hexagonal iridium vanadium telluride (IrV4Te8) (P63/mmc, hexagonal) / ML-HSE06 / predicted VBM–CBM gap 0.00 eV
HfAuIn (F-43m) / ML-GW (G0W0@r2SCAN) / predicted VBM–CBM gap 0.61 eV
triclinic lead chromium titanium oxide (PbCr2TiO6) (P1, triclinic) / ML-HSE06 / predicted VBM–CBM gap 2.93 eV
triclinic C22H24EuF4O8 (P-1, triclinic) / ML-HSE06 / predicted VBM–CBM gap 2.33 eV
orthorhombic CdN14P8 (Cmce, orthorhombic) / ML-HSE06 / predicted VBM–CBM gap 4.68 eV
orthorhombic N4Si2Zr (Pbam, orthorhombic) / ML-HSE06 / predicted VBM–CBM gap 2.18 eV
tetragonal lithium indium gallium telluride (Li8InGa7Te16) (P-4, tetragonal) / ML-HSE06 / predicted VBM–CBM gap 2.37 eV
cubic intermetallic LiMgRhAg (F-43m, cubic) / ML-HSE06 / predicted VBM–CBM gap 0.00 eV
SrGe2Br6 (R-3) / ML-HSE06 / predicted VBM–CBM gap 3.54 eV
rhombohedral copper gold telluride (CuAu3Te2) (R-3m, rhombohedral) / ML-HSE06 / predicted VBM–CBM gap 1.38 eV
triclinic Sn(SCN)2 (tin(II) thiocyanate) (P-1, triclinic) / ML-HSE06 / predicted VBM–CBM gap 3.23 eV
triclinic Br10CCs2Na2Sb (P-1, triclinic) / ML-HSE06 / predicted VBM–CBM gap 1.45 eV
monoclinic nickel zinc telluride (Ni2ZnTe3) (P21/m, monoclinic) / ML-HSE06 / predicted VBM–CBM gap 0.00 eV
triclinic tin aluminum oxide (Sn2Al2O7) (P-1, triclinic) / ML-HSE06 / predicted VBM–CBM gap 4.03 eV
monoclinic sodium lanthanum copper oxide (NaLa2CuO6) (P21/c, monoclinic) / ML-HSE06 / predicted VBM–CBM gap 2.66 eV
Li2InNpCl6 (C2/m) / ML-HSE06 / predicted VBM–CBM gap 3.66 eV